Q: What does ML-RPBE give for a (221) slab of Hf$_2$MnOs (#225)?
A: The E$_{ad}$ of N using RPBE is -2.00 eV.

Q: What does an ML model of the study of adsorption in HSE06+D4 (starting from r²SCAN's structures) give for a (01$\bar{1}$2) slab of Li$_2$CeTe$_3$O$_{12}$ (#166)?
A: The OH adsorption energy (HSE06+D4) is 1.75 eV.

Task: estimate the ML model of the study of adsorption in HSE06+D4 (starting from r²SCAN's structures) result for the (01-11) surface of Ni2InAlSr (P3m1).
Answer: ΔE$_{ads}$ of H (HSE06-D4) -0.73 eV

Q: What does ML-r2SCAN give for the (001) surface of Ni5Zn4Co (P4/mmm)?
A: The E$_{ads}$(O) from r2SCAN is -0.13 eV.

Q: What does an ML model of the study of adsorption in HSE06 (starting from r²SCAN's structures) give for the (10-10) surface of InN (P63/mmc)?
A: The E$_{ads}$(O) from HSE06 is 1.99 eV.

Task: estimate the ML-r2SCAN result for a (112) slab of Ca$_2$RhO$_3$ (#71).
Answer: E$_{ads}$(H) from r2SCAN -1.05 eV

Task: estimate the ML-r2SCAN result for the (136) surface of Be3ZnCdCu3Te8 (Pmm2).
Answer: adsorption energy of OOH calculated with the r²SCAN functional 3.40 eV

Task: estimate the ML-r2SCAN result for a (10$\bar{1}$4) slab of ZrTaC$_2$ (#166).
Answer: E$_{ads}$(F) from r2SCAN -1.36 eV

Q: What does ML-r2SCAN give for a (112) slab of ThNi$_4$BiAs$_4$ (#129)?
A: The E$_{ads}$(Cl) from r2SCAN is -1.70 eV.

Task: estimate the ML-BEEF-vdW, on RPBE's structures result for the (111) surface of Mg2Ga2O3 (P2/m).
Answer: BEEF-vdW hydrogen adsorption energy E$_{ads}$ -0.06 eV

Q: What does ML-RPBE give for a (10$\bar{1}$0) slab of NbBi (#187)?
A: The E$_{ad}$ of O using RPBE is -1.48 eV.

Task: estimate the ML model of the study of adsorption in HSE06+D4 (starting from r²SCAN's structures) result for a (100) slab of In$_4$SbSe$_3$ (#139).
Answer: ΔE$_{ads}$ of S (HSE06-D4) 0.13 eV

Q: What does an ML model of the study of adsorption in HSE06 (starting from r²SCAN+rVV10's structures) give for a (110) slab of CaIn$_2$SiN$_4$ (#31)?
A: The E$_{ads}$(S) from HSE06 is -0.75 eV.

Q: What does ML-RPBE give for a (001) slab of HoCuSb$_2$ (#129)?
A: The E$_{ad}$ of N using RPBE is 0.35 eV.

Task: estimate the ML-r2SCAN result for a (101) slab of GeTiN$_2$ (#123).
Answer: E$_{ads}$(O) from r2SCAN 0.04 eV

Q: What does an ML model of the study of adsorption in HSE06 (starting from r²SCAN's structures) give for a (0001) slab of TeSb$_4$Se$_7$ (#164)?
A: The E$_{ads}$(O) from HSE06 is 2.32 eV.